ML-r2SCAN predicts that RuO2 on Si(001), with segregated Ge has a specific interfacial energy of -3.89 J/m².

ML-r2SCAN predicts that Ca3Au on 6H-SiC(0001) has a specific interfacial energy of 1.38 J/m².

ML-r2SCAN predicts that the MoN/Si(110) interface has a specific interfacial energy of -3.06 J/m².

ML-r2SCAN gives the In/3C-SiC(110) interface a specific interfacial energy of 1.99 J/m².

ML-r2SCAN predicts that the Ti2Cu3/AlGaN2(10-10) interface has a specific interfacial energy of -0.33 J/m².

ML-r2SCAN predicts that the VPt3/diamond(110) interface has a specific interfacial energy of 4.17 J/m².

ML-r2SCAN gives the Ru/H-terminated diamond(111) interface a specific interfacial energy of 2.09 J/m².

ML-r2SCAN predicts that the Y3Si5/4H-SiC(000-1) interface has a specific interfacial energy of 1.61 J/m².